A fitted model's guesses for possibly hypothetical materials:

Dy3Mn3Sb2Si (P-62m)
functional: ML-r2SCAN meta-GGA
plasma frequency ω_p: 1.5 eV